Values estimated by a neural network for real and hypothetical materials

Compound	Symmetry	Theory	Result
lanthanum tantalum oxynitride	P1	ML-r²SCAN	atomization energy per atom with SOC 7.00 eV per atom
Sr4Pd3C5	C2/m	ML-r²SCAN	interband part of Im ε(ω) at a photon energy of 2 eV 7.3